ML-r²SCAN gives trigonal Al6PdMg2 [P-3m1] an unscreened intraband plasma energy of 5.65 eV.